According to ML-r2SCAN+rVV10 with HSE06 band edges, BaGeO₃ (001) [P2₁2₁2₁] on a HfS₂ (0001) [P3̄m1] substrate has a conduction offset (film less substrate) of 3.51 eV. According to ML-r2SCAN+rVV10 with HSE06 band edges, HfO₂ (210) [Pca2₁] on a GaAs (100) [F4̄3m] substrate, fit 2 has a conduction offset (film less substrate) of 0.98 eV. According to ML-r2SCAN+rVV10 with HSE06 band edges, Cu₂ZnGeS₄ (001) [I4̄2m] on a SrCO₃ (101) [Pnma] substrate has a conduction offset (film less substrate) of -2.20 eV. At the ML-r2SCAN+rVV10 with HSE06 band edges level, LiCl (100) [Fm3̄m] on a GaSb (110) [F4̄3m] substrate shows a conduction offset (film less substrate) of 3.89 eV. According to ML-r2SCAN+rVV10 with HSE06 band edges, CaGe₂O₅ (010) [P1̄] on a WSe₂ (0001) [P6₃/mmc] substrate has a conduction offset (film less substrate) of 0.07 eV. According to ML-r2SCAN+rVV10 with HSE06 band edges, NdNbO₄ (010) [C2/c] on a GaN (110) [F4̄3m] substrate (remark: 4f levels left out) has a conduction offset (film less substrate) of 0.38 eV. At the ML-r2SCAN+rVV10 with HSE06 band edges level, Sr₂GeSe₄ (010) [Ama2] on a Ge (110) [Fd3̄m] substrate, fit 2 shows a conduction offset (film less substrate) of 0.19 eV. At the ML-r2SCAN+rVV10 with HSE06 band edges level, Fm-3m BaF2(110) on P63mc ZnO(10-10), fit 2 shows a conduction offset (film less substrate) of 3.43 eV. According to ML-r2SCAN+rVV10 with HSE06 band edges, AgCu₂PS₄ (010) [Pmn2₁] on a SrS₂ (100) [I4/mcm] substrate has a conduction offset (film less substrate) of -0.55 eV. At the ML-r2SCAN+rVV10 with HSE06 band edges level, P212121 BaGeO3(001) on F-43m CdSe(110), fit 2 shows a conduction offset (film less substrate) of 2.11 eV. According to ML-r2SCAN+rVV10 with HSE06 band edges, P-3m1 MgI2(0001) on I4/mmm Sr2ZnN2(110) has a conduction offset (film less substrate) of -0.39 eV. According to ML-r2SCAN+rVV10 with HSE06 band edges, La₂O₂Se (0001) [P3̄m1] on a BaMg₂Bi₂ (0001) [P3̄m1] substrate has a conduction offset (film less substrate) of 0.46 eV. According to ML-r2SCAN+rVV10 with HSE06 band edges, Mg₂NF (001) [I4₁/amd] on an Y₂Ge₂O₇ (100) [P4₃2₁2] substrate has a conduction offset (film less substrate) of 0.75 eV. According to ML-r2SCAN+rVV10 with HSE06 band edges, Ba₃Nb₂O₈ (0001) [R3̄m] on a SnO (001) [P4/nmm] substrate has a conduction offset (film less substrate) of 4.23 eV. According to ML-r2SCAN+rVV10 with HSE06 band edges, CsH (100) [Fm3̄m] on a HfO₂ (001) [Pbca] substrate has a conduction offset (film less substrate) of 0.13 eV. According to ML-r2SCAN+rVV10 with HSE06 band edges, Pna21 ZnCl2(010) on Fm-3m PrN(100) (remark: 4f levels left out) has a conduction offset (film less substrate) of 1.65 eV. According to ML-r2SCAN+rVV10 with HSE06 band edges, BaZrO₃ (110) [Pm3̄m] on a ZnS (100) [F4̄3m] substrate has a conduction offset (film less substrate) of -0.12 eV. According to ML-r2SCAN+rVV10 with HSE06 band edges, Pca21 HfO2(100) on Pnma Ca2GeO4(101), fit 2 has a conduction offset (film less substrate) of 0.39 eV. At the ML-r2SCAN+rVV10 with HSE06 band edges level, P41212 SiO2(100) on I-42d CuGaS2(110) shows a conduction offset (film less substrate) of 2.48 eV. According to ML-r2SCAN+rVV10 with HSE06 band edges, R-3 CaSnF6(01-12) on R-3c Al2O3(01-12) has a conduction offset (film less substrate) of -2.95 eV. According to ML-r2SCAN+rVV10 with HSE06 band edges, GaP (110) [F4̄3m] on an YAlO₃ (100) [Pnma] substrate has a conduction offset (film less substrate) of -1.59 eV. At the ML-r2SCAN+rVV10 with HSE06 band edges level, CaCN₂ (011̄2) [R3̄m] on an InOF (011) [Fddd] substrate shows a conduction offset (film less substrate) of 3.88 eV. At the ML-r2SCAN+rVV10 with HSE06 band edges level, P-3m1 MgBr2(0001) on Pnnm FeAs2(010) shows a conduction offset (film less substrate) of 2.04 eV. According to ML-r2SCAN+rVV10 with HSE06 band edges, P21/c TaON(100) on Fm-3m SrO(100) has a conduction offset (film less substrate) of -3.34 eV. At the ML-r2SCAN+rVV10 with HSE06 band edges level, SrCN₂ (011̄2) [R3̄m] on a Lu₂O₃ (110) [Ia3̄] substrate shows a conduction offset (film less substrate) of -0.42 eV. At the ML-r2SCAN+rVV10 with HSE06 band edges level, InNbO₄ (110) [P2/c] on a Ge (111) [Fd3̄m] substrate shows a conduction offset (film less substrate) of 0.52 eV. According to ML-r2SCAN+rVV10 with HSE06 band edges, Fm-3m KCl(100) on C2/c Ta2O5(110) has a conduction offset (film less substrate) of 1.27 eV. According to ML-r2SCAN+rVV10 with HSE06 band edges, TaON (100) [P2₁/c] on a MoO₃ (100) [Pnma] substrate has a conduction offset (film less substrate) of 1.74 eV. According to ML-r2SCAN+rVV10 with HSE06 band edges, Y₂Ge₂O₇ (001) [P4₃2₁2] on an InGaAs₂ (100) [P4̄m2] [zincblende (110)] substrate has a conduction offset (film less substrate) of 1.63 eV. At the ML-r2SCAN+rVV10 with HSE06 band edges level, Cu₂WS₄ (001) [I4̄2m] on a MoTe₂ (0001) [P6₃/mmc] substrate shows a conduction offset (film less substrate) of -0.05 eV. According to ML-r2SCAN+rVV10 with HSE06 band edges, MgCN₂ (011̄2) [R3̄m] on a Pd₃P₂S₈ (0001) [P3̄m1] substrate has a conduction offset (film less substrate) of 3.76 eV. According to ML-r2SCAN+rVV10 with HSE06 band edges, Al₂O₃ (100) [C2/m] on a LaOS (201) [Cmce] substrate has a conduction offset (film less substrate) of 1.40 eV.